Calculated results with some random noise added

approximate HSE predicts that Sr_{Hf}-F_{O} in o-HfO₂ in Pca2₁ (remark: the host may rearrange around F_O–Sr_Hf(+1)) has a (+1/-1) defect level above the top of the valence band of 1.13 eV.
approximate HSE gives Ag on Si's site next to interstitial H in diamond cubic Si in Fd-3m (remark: at or just beyond a band edge in HSE06) a (+2/+1) defect level above the top of the valence band of 0.11 eV.
approximate HSE gives Al_{C}-Al_{C} in C in Fd3̄m a (-1/-2) defect level above the top of the valence band of 4.62 eV.
approximate HSE predicts that Zr_{Al}-Ti_{Al} in 2H-AlN has a (+2/+1) defect level above the top of the valence band of 3.57 eV.